Estimates, from a fitted model

Each compound, then its ML-estimated band gap E_g [electron-volts]
KSi2BiO6 = 4.09
RbIn0.3Y0.7Se2O6 = 4.70
Ge2 Mn1 O1 Sr2 Te6 = 1.12
Li0.7H0.3PrO2 = 4.74
Ag3PMo3O13 = 2.77
CsSn0.53Pb0.47I3 = 1.33
Gd2 O6 S1 = 6.58
O9 Pb3 Sc1 Y1 = 2.34
Dy2 Hf2 O28 W7 = 4.01
Ba2As2O7 = 4.81
Cl6 K2 Li1 Lu1 = 7.36
Cs2AgBi0.42Sb0.58Br6 = 2.14
B1 Cl2 Na1 Se3 Zn2 = 3.95
Cu2GeSe0.88S2.12 = 1.47
Ag1 Dy1 Ge1 Te4 [No. 4] = 0.60
Ge0.3SeSn0.7 = 0.92
CaMgB1.9N0.1O5 = 6.36
As1 Cs1 S4 Tl2 = 2.21
CuGa0.84In0.16S2 [No. 122] = 2.26
La2NiPO6 = 3.49
Cr2 K2 Mg3 O16 S3 = 3.39
Ca0.3Cu0.7V4O9 = 1.09
Ba1 Cd1 Ge1 Se4 [No. 40] = 2.57
K0.2Li0.8Br = 7.11